Note: every value here is a machine-learned estimate of the named method's result; none was calculated or measured. Some random noise has been added.

In the ML-HSE06 description of the O_Se substitutional defect directly beside Zr at an interstitial site in bulk 2H-WSe2, the association energy (energy released on pairing, with all species neutral) is 1.53 eV.
ML-HSE06 puts the defect binding energy (pair and separate parts all uncharged, positive means bound) for the Zr_i defect as a nearest neighbour of Y substituting for Cd in zinc-blende CdTe at 0.59 eV.
Note that the ML-HSE06 association energy (energy released on pairing, with all species neutral) for a single S interstitial immediately neighbouring Se substituting for Ge in SiGe is about 1.7 eV.
We report the ML-r2SCAN+rVV10 work of separation (relaxed separated slabs minus the joined interface, per unit area, with the impurity on its preferred side) for the Pd(001)/SnO2(101) (rutile structure) interface after the addition of B at a coverage of 2/3 ML (remark: this method failed a lab check: a work of adhesion's change between two substrates) as 2.0 J/m2.
Applied to Be on a host lattice site next to a single La atom replacing Si in silicon, ML-HSE06 gives the pair dissociation energy (energy needed to split the neutral pair into isolated neutral defects) as about 2.26 eV.
For the CuAu(101)/TaB(111) (CrB structure) junction incorporating 1.3e15 atoms/cm² of N (remark: this method has passed no lab check, and failed one on pairs that react), we find the ML-r2SCAN+rVV10 relaxed separation work (lower of the values for leaving the impurity on the film or on the substrate) to be 0.7 J/m2.
If you need the bulk-to-interface transfer energy (dopant energy at the best interface site minus that in the semiconductor) for N at an interstitial site at the boundary between SiGe(001) and a film of CoSi (remark: an idealized interface), ML-r2SCAN gives -1.8 eV.
For TiN(001) deposited over P impurities at 1.3e15 cm⁻² on fluorite-type CaF2(110) (remark: not checked against measurements), the relaxed work of separation expected from ML-r2SCAN is 0.1 J/m².
Note that the ML-HSE06 neutral-pair binding energy for W at a site normally held by Zn and the In vacancy on neighbouring sites in InGaZnO4 (P2/m) is 5.54 eV.
The ML-r2SCAN number for the relaxed work of adhesion of an interface holding B at 4.6 atoms per nm² between Nb(110) and orthorhombic perovskite-type LaScO3(010) (remark: not checked against measurements) is 1.7 J/m2.
If ML-r2SCAN is used for Al(111) deposited over P at 0.85 monolayer coverage on C49-type HfSi2(101) (remark: not checked against measurements), the resulting relaxed film-substrate work of separation is about 1.3 J/m².
With the ML-r2SCAN functional, the bulk-to-interface segregation energy for interstitial W at the plane of contact between MoN (rock salt) and Si(001) (remark: an idealized interface) works out to -1.7 eV.
The ML-HSE06 functional places the complex binding energy (sum of the two neutral formation energies minus that of the neutral pair) for one B atom in place of a host Si atom immediately neighbouring a single Ta atom replacing Si in silicon at about 1.69 eV.
In the case of zinc-blende GaP containing the V_Ga defect and Co at an interstitial site as nearest neighbours, the pair dissociation energy (energy needed to split the neutral pair into isolated neutral defects) from ML-HSE06 is 5.1 eV.
In the ML-r2SCAN description of a single Ga atom replacing Ge at the buried interface of Ru-covered Ge(001) (remark: an idealized interface), the segregation energy (minimum dopant energy over interface sites minus its energy within the semiconductor) is about -0.99 eV.
ML-HSE06 puts the complex binding energy (sum of the two neutral formation energies minus that of the neutral pair) for the first-neighbour pair formed by substitutional Te on the S site and one Sb atom in place of a host S atom in monolayer WS2 at about 0.38 eV.
[ML-r2SCAN] The relaxed work of separation (impurity left on the energetically preferred surface) for the Ag(111)/rock salt-type SrO(001) boundary decorated with Ti at a coverage of 0.22 ML (remark: not checked against measurements) is 1.4 J/m2.
